{"compound": "bilayer BiS", "method": "ML-r2SCAN+rVV10", "remark": "this method failed a lab check", "reversible work of separation per unit interface area [J m-2]": 0.358}
{"compound": "K3ThF7", "space_group": "R32, #155", "method": "ML-DFT (r2SCAN)", "clamped-ion dielectric permittivity ε(∞)": 2.01}
{"compound": "Mg9Ni3Mo4Se8F24", "space_group": "P-1, #2", "method": "ML-r2SCAN+U", "estimated band-gap energy [eV]": 0.74}
{"compound": "glassy Li0.41B0.35Si0.24O1.21", "method": "ML-r2SCAN+rVV10", "remark": "a learned potential made the glass", "Young's modulus E [GPa]": 58}